| crystal | symmetry | system | method | remark | result |
|---|---|---|---|---|---|
| AlGaP6N12 | R32 | - | ML-DFT (r2SCAN) | - | electronic permittivity 4.49 |
| Mo<sub>3</sub>Ca gate electrode on a-HfO<sub>2</sub> | - | - | ML-DFT (r2SCAN) | a learned potential made the glass; this method failed a lab check | effective work function 3.27 eV |
| Ga<sub>6</sub>BiSb<sub>2</sub>P<sub>2</sub>Se<sub>11</sub> | P1, #1 | - | ML-hybrid DFT (HSE06) | - | predicted band gap 1.27 eV |
| ZrSc<sub>5</sub>Al<sub>2</sub>Cr<sub>4</sub>N<sub>6</sub> | I4/mcm, #140 | - | ML-r2SCAN, quasi-harmonic to first order | - | mean linear thermal expansion at 300 K by r2SCAN 8.0 10⁻⁶/K |
| P63/mmc NiSb(10-11) on I4/mcm CuAl2(110) | - | - | ML-r2SCAN+rVV10 | this method failed a lab check | work of separation 2.75 J/m² |
| intermetallic VNiCu<sub>2</sub> | P3m1, #156 | - | ML-DFT (r2SCAN) | - | shear modulus 64 GPa |
| a-Sm<sub>0.7</sub>La<sub>0.3</sub>O<sub>1.5</sub>/GaN heterojunction | - | - | ML-r2SCAN with hybrid band edges | a learned potential made the glass; this method failed a lab check; 4f levels left out | electron barrier 1.39 eV |
| Y<sub>3</sub>NTe<sub>3</sub> | P2<sub>1</sub>/c, #14 | vacant yttrium site (Va<sub>Y</sub>) | ML-DD-RSH-CAM | further charges may be stable | transition level above valence band (0/-1) 0.41 eV |
| cesium indium arsenide (CsInAs<sub>4</sub>) | C2, #5 | temperature: 300 | ML-r2SCAN+rVV10 | - | mean lattice thermal conductivity with one isotope of each element at 300 K by the Boltzmann equation in r2SCAN 1.35 W/(m K) |
| KSb<sub>0.75</sub>Ta<sub>0.25</sub>O<sub>3</sub>/SrGe<sub>0.5</sub>Hf<sub>0.5</sub>O<sub>3</sub> heterojunction (substrate: LSAT(001)) | - | - | an ML model of a dielectric-dependent hybrid + spin-orbit coupling | this method failed a lab check | hole barrier from the first layer into the second -0.38 eV |
| Bi in the Ag matrix (T = 600 K) | - | - | ML-DFT (r2SCAN) | - | free energy of segregation to grain boundaries -0.33 eV |
| Zr<sub>8</sub>TeN<sub>8</sub>O<sub>3</sub> | Cm, #8 | - | ML-DFT (r2SCAN) | - | static dielectric constant 27.0 |